| Crystal | Space group | Theory | Remark | Result |
|---|---|---|---|---|
| RbSmMnGe10Te15 | P3m1 | ML-r²SCAN+rVV10 | - | bulk modulus 28.3 GPa |
| GdSbO4 | P21 | ML-r2SCAN | - | electronic permittivity by r2SCAN 4.21 |
| CaIrIn3 | Pnma | ML-r2SCAN | - | estimated band gap 0.00 eV |
| amorphous As10Sb26Se26Te38 | - | ML-r²SCAN+D3 | a learned potential made the glass | formation energy -0.03 eV/atom |